Within ML-r2SCAN, glassy Ge0.68Se0.18Sb0.07S0.07 (remark: a learned potential made the glass) is found to have a dielectric constant κ (static) of 23.7. Within ML-r2SCAN+rVV10 with HSE06 band edges, C2/m Lu2Si2O7(110) covered by P63/mmc Ti2AlC(0001) (remark: this method failed a lab check) is found to have an n-type barrier height of 1.21 eV.